InPN2 in I-42d, #122, paired P-on-In and In-on-P antisites, charge: 0; ML-r²SCAN; E_f (close antisite pair) 3.00 eV
SiGe(110) covered by NbRh3; ML-r²SCAN; interfacial energy σ -0.43 J/m2
glassy GeO2-Al2O3-ZrO2 (molar ratio 50:25:25); ML-r²SCAN (remark: a learned potential made the glass); static relative permittivity εr 10.6
Cd2PaPuO8 in Cmmm, neutral Pu vacancy, Pu-rich; ML-r²SCAN; formation energy 14.32 eV
Fe3Ga2In4F27 in P4_2/nmc, #137; ML-r2SCAN+U; shear modulus G 42.7 GPa
In2CdSc(113) surface in P4/mmm, #123; ML-r2SCAN+rVV10; E_surf 1.17 J/m2
CuGa4Mn4YLa2Si2(001) surface in P4_2/mcm, #132; ML-r²SCAN; E_surf 1.32 J/m2
Hg14Sn7In5Ac7Ca6 in Cm, #8; ML-r²SCAN; heat of formation -0.62 eV atom⁻¹
glassy As44Se31Ga18Ge7; an ML model of a learned potential; dens. 4.66 g/cc
amorphous Hf73Fe22Zr5 oxide; ML-r2SCAN with HSE06's shift (remark: a learned potential made the glass; this method failed a lab check); predicted Tauc band gap 4.41 eV
Ca3Ag8PdRh3Au4 in Pca21; ML-r²SCAN; predicted E_gap 0.00 eV
GaN(10-10) covered by ZrAl3; ML-r2SCAN with HSE06 band edges (remark: this method failed a lab check); n-type Schottky barrier height 0.72 eV
amorphous SiO2/HfO2 with an oxide layer of 75% Dy and 25% In; ML-r²SCAN (remark: a learned potential made the glass; this method failed a lab check; the HfO2 is largely crystalline); ΔVt -0.316 V
Cd8Zn7BeS8O8 in Pmm2, #25; ML-r²SCAN; predicted E_gap 0.99 eV
TeO3 (tellurium trioxide) in C2/c, #15; ML-r²SCAN; εs 9.4
Lu4Na3Se8S in R-3m, #166, neutral selenium vacancy (V_Se), Se-rich; ML-r²SCAN; formation energy 0.22 eV